Estimated by a model fitted to DFT

Crystal	Space group	System	Functional	Remark	Result
α-Al2O3	-	first-neighbour pair formed by a single Mn interstitial and Cd at a site normally held by Al	ML-predicted HSE06	-	neutral complex dissociation energy 5.16 eV
bixbyite Sc2O3	-	Al on Sc's site next to In on Sc's site	ML-HSE06	-	binding energy (positive if they attract) (Al_Sc(0) + In_Sc(-2) → Al_Sc–In_Sc(-2)) 0.36 eV
Ga2O3	C2/m	rhenium migration by the vacancy mechanism, β-phase, on Ga's site, paired with a vacancy of Ga, charge +1	surrogate r2SCAN	-	migration barrier 3.12 eV
rhombohedral LaAlO3	-	scandium replacing a lanthanum atom next to a lithium atom at an interstitial site	estimated HSE06	-	complex binding energy, Sc_La(+1) + Li_i(+1) → Sc_La–Li_i(+2) 0.27 eV
HfSiO4	I41/amd	Fe on Hf's site next to In on Hf's site	ML-estimated HSE06	-	binding energy for E_F pinned at mid-gap -0.3 eV
wurtzite BeO	P63mc	nearest-neighbor pair of a Cl_i interstitial and B in place of one Be atom	estimated HSE06	shallow levels aren't counted	ε(0/-2) above the valence band maximum 7.73 eV
cubic InP	F-43m	Zr_In-N_i pair	ML-HSE06	-	defect-pair binding energy for Zr_In(+1) + N_i(-1) → Zr_In–N_i(0) 0.95 eV
cubic BN	-	Co_i with charge +2	ML-predicted r2SCAN	-	activation energy for migration 1.14 eV